Ba4SiTe6 (Cc) by ML-DFT-HSE06 => estimated least direct gap 1.83 eV
Ca$_2$CrNbO$_6$ (C2/m) by ML-r2SCAN+U => estimated least direct gap 2.46 eV
C$_{24}$H$_{32}$N$_4$O$_6$ (P-1) by ML-r2SCAN+rVV10 => estimated least direct gap 3.06 eV
HgGeS (P3m1) by ML-r2SCAN+rVV10 => estimated least direct gap 1.45 eV
Rb2Sc6ThHf3O18 (P21/m) by ML-r2SCAN+rVV10 => estimated least direct gap 4.25 eV
Sn$_{16}$O$_{31}$ (Fmm2) by ML-DFT-HSE06 => estimated least direct gap 1.66 eV
Li2 Te6 U1 Y2 (#12) by ML-r2SCAN+rVV10 => estimated least direct gap 0.70 eV
Ba3Al2N4 (C2/c) by ML-DFT-HSE06 => estimated least direct gap 2.53 eV
Ba$_3$Sc$_2$As$_4$ (C2/c) by ML-DFT-HSE06 => estimated least direct gap 1.75 eV
titanium nitride bromide (Pmmn) by ML-DFT-HSE06 => estimated least direct gap 1.38 eV
Si$_3$SbSe$_5$ (Cm) by ML-r2SCAN+rVV10 => estimated least direct gap 1.17 eV
GeSnAsP (P3m1) by ML-r2SCAN+rVV10 => estimated least direct gap 0.56 eV
mercury(II) orthoborate (R-3c) by ML-r2SCAN+rVV10 => estimated least direct gap 3.16 eV
MgGeON (Pmc2$_1$) by ML-DFT-HSE06 => estimated least direct gap 2.61 eV
Ba4Dy4AgCu2AuTe6Se6 (Pm, no. 6) by ML-DFT-HSE06 (remark: 4f levels left out) => estimated least direct gap 1.37 eV
HPbBr$_3$ (P2$_1$) by ML-DFT-HSE06 => estimated least direct gap 3.94 eV
C13H10ClN3O2 (P-1) by ML-DFT-HSE06 => estimated least direct gap 3.43 eV
Cs$_3$Sm$_2$Hf$_3$Ag$_3$Te$_9$S$_4$ (Cmcm) by ML-DFT-r2SCAN (remark: 4f levels left out) => estimated least direct gap 0.73 eV
CaRb$_5$F$_8$ (P1) by ML-DFT-HSE06 => estimated least direct gap 2.98 eV
Mg$_2$TiNi$_6$Sn$_7$N$_{16}$ (Amm2) by ML-DFT-PBEsol => estimated least direct gap 0.32 eV
Ba$_7$SrZn$_2$Cl$_{20}$ (P1) by ML-DFT-HSE06 => estimated least direct gap 6.13 eV
MoB2O6 (C2/c) by ML-r2SCAN+rVV10 => estimated least direct gap 2.89 eV
Sr$_3$Al$_6$As$_2$WO$_{20}$ (P-3m1) by ML-DFT-HSE06 => estimated least direct gap 4.71 eV
Li$_5$ReN$_4$ (Pmmn) by ML-vdW-DF3-opt2 => estimated least direct gap 2.90 eV